A fitted model's guesses for materials that may not exist (not first-principles results)

## amorphous Ge14As8Te59Se19
ML-HSE06 results
remark: a learned potential made the glass
predicted band gap (tail states excluded): 1.46 eV

## GeSb(PO4)3 in R3c, rhombohedral
ML-HSE06 results
ε_∞: 2.64

## AlAs/GeSn (Sn fraction 0.0625) interface on a (001) InAs0.5P0.5 substrate
ML-HSE06 + spin-orbit coupling results
remark: this method failed a lab check
conduction band offset of Ge0.9375Sn0.0625 with respect to AlAs: -0.49 eV

## Ba2YGaTe5 in Cmc21
ML-r2SCAN and r2SCAN+rVV10 results
static dielectric constant ε_0: 14.0

## In0.0625Ga0.9375P0.9375Sb0.0625/Al0.125Ga0.875As0.9375P0.0625 interface on a (110) Ge substrate
ML-HSE06 + spin-orbit coupling results
remark: this method failed a lab check
valence band offset of In0.0625Ga0.9375P0.9375Sb0.0625 with respect to Al0.125Ga0.875As0.9375P0.0625: -0.11 eV

## K3Cd2Cl2F5 in I4/mmm, tetragonal
ML-r2SCAN results
predicted bandgap energy: 4.21 eV

## PdIr2OsP4Te4 in P1, triclinic
ML-HSE06 results
ΔH_f: -0.52 eV/atom

## Sr3W2O9 in C2/c
ML-HSE06 results
remark: without LO-TO splitting
highest Γ-point phonon frequency: 926 cm^-1

## silicon lanthanum tantalum oxynitride glass (La/(Si+La+Ta) = 0.38, Ta/(Si+La+Ta) = 0.15, N/(N+O) = 0.12)
ML-HSE06 results
remark: a learned potential made the glass
predicted electronic gap counting tail states: 4.61 eV

## ScNi2As2 in P4/nmm, tetragonal, (101)-oriented surface
ML-RPBE results
adsorption energy of atomic chlorine at the GGA-RPBE level: -1.63 eV

## MgPt4S8 in P-1
ML-r2SCAN results
predicted bandgap energy: 0.78 eV

## KLiZn2O3 in P42/mnm, (100) surface
ML-r2SCAN+rVV10 results
IP: 4.38 eV

## H27C20S3N3O9 in P-1, neutral O vacancy, O-rich
ML-r2SCAN results
E_form: 1.59 eV

## Ba15Tm5Ga15Sb6 in P-6m2, hexagonal
ML-r2SCAN results
bulk modulus K: 38.8 GPa

## zirconia in Fm-3m, cubic, (111)-oriented surface
ML-r2SCAN results
IP: 7.13 eV

## Ti0.4Ge0.25Mg0.19Si0.16O1.81 glass
ML-r2SCAN+rVV10 results
remark: a learned potential made the glass
Young's modulus (Y): 92 GPa

## Na3AsSe4 in I-43m, cubic
ML-r2SCAN+rVV10 results
shear modulus: 6.7 GPa

## Al2ZnTeMoSe3S3 in P-1, triclinic
ML-r2SCAN+rVV10 results
bulk modulus K: 27.9 GPa

## YB12(100)/BaO2(110) interface
ML-r2SCAN+rVV10 results
remark: this method failed a lab check
work per unit area to separate the interface into two free surfaces: 2.85 J m-2

## La4Y3ScTe12 in C2, monoclinic
ML-HSE06 results
predicted bandgap energy: 1.42 eV

## NbS2/monolayer PtSe2 contact
ML-r2SCAN+rVV10 with HSE06 band edges results
remark: this method failed a lab check
electron Schottky barrier: 1.56 eV

## Na2MgSnSi4O12 in P2/c
ML-r2SCAN results
electronic part of the relative permittivity at the r²SCAN level: 2.70

## MgIn2S4 in Fd-3m, Co on Mg's site
ML-r2SCAN with HSE06 band edges results
remark: further charges may be stable
charge-state transition level (0/-1) referenced to the VBM: 2.63 eV

## β-Al0.25In0.25Ga1.5O3/β-(Al0.25Ga0.75)2O3 interface on a (010) β-Al0.25Ga1.75O3 substrate
an ML model of a dielectric-dependent hybrid + spin-orbit coupling results
remark: this method failed a lab check
conduction band offset of β-Al0.5Ga1.5O3 with respect to β-Al0.25In0.25Ga1.5O3: 0.51 eV